Output of a DFT surrogate for real and hypothetical materials (not calculations):

| crystal | space group | system | method | remark | valence band maximum below the vacuum level [eV] |
|---|---|---|---|---|---|
| Al2CuLiS4 | Pc | (102)-oriented surface | ML-r²SCAN | - | 5.18 |
| KNi3(PO4)(P2O7) | P21/c | (100) surface | ML-r2SCAN+U | - | 6.78 |
| MgCs2GeTe4 | Fddd | (110)-oriented surface | ML-r2SCAN+rVV10 | - | 4.15 |
| CdZn10Li3As3Se8 | P-1 | (112)-oriented surface | ML-r2SCAN+rVV10 | - | 5.35 |
| Yb2Mn2O7 | Fd-3m | (211) surface | ML-r²SCAN | - | 5.26 |
| CuCaF4 | I4/mcm | (103)-oriented surface | ML-r2SCAN+U+rVV10 | - | 7.56 |
| ZrMg2O4 | R-3m | (01-12)-oriented surface | ML-r²SCAN | - | 5.84 |
| Mg2Sr3BaTe6 | P63mc | (10-12)-oriented surface | ML-r2SCAN+rVV10 | - | 4.51 |
| Ca4AlSbO8 | Cmmm | (201) surface | ML-r²SCAN | - | 4.85 |
| KSiTe2 | Fmm2 | (111)-oriented surface | ML-r2SCAN+rVV10 | - | 4.56 |
| Nd8Cr7SbO24 | P-1 | (001) surface | ML-r²SCAN | 4f levels left out | 3.89 |
| β-Dy2B4O9 | - | (10-1)-oriented surface | ML-r²SCAN | 4f levels left out | 6.79 |